A fitted model's guesses for real and hypothetical materials

According to ML-r2SCAN+rVV10, As14 H14 Mn1 N10 (P-1) has an average sound velocity of 1.8 km/s. According to ML-r2SCAN+rVV10, Ba2 Bi2 S5 (P-3m1) has an electron mass m* in the basal (ab) plane of 0.21 m₀. At the ML-r2SCAN+rVV10 shifted to the HSE06 gap level, Al2 Na2 Sb3 (P2_1/c) shows an index of refraction along c at a wavelength of 589 nm of 3.8. At the ML-r2SCAN+rVV10 with HSE06 band edges level, Pnma Sb2S3(100)/R3c BiFeO3(11-20) shows a conduction band offset E_c(Sb2S3) − E_c(BiFeO3) of -0.3 eV. According to ML-r2SCAN+rVV10, Ag(111) on a cubic perovskite-structured SrMoO3(110) substrate (remark: this method failed a lab check) has an equilibrium contact angle of 97 °. At the ML-r2SCAN+U level, Li2PuMo2O10 (P-1) shows a FM stabilisation energy against the most favourable competing order of 0 meV per magnetic atom. According to ML-r²SCAN, Ga1 Mg5 O3 (P6_3/mcm) has a lowest plasmon energy ħω_pl of 4 eV. At the ML-HSE level, Al2 Se2 Sr1 Te2 (Cccm) shows a n of 2.4.